CuB2O4 in Pc was studied in ML-HSE06, where its predicted band gap equals 3.8 eV. Ba3 Lu1 O6 Rh1 in No. 167 was studied in ML-HSE06, where its predicted band gap equals 3.9 eV.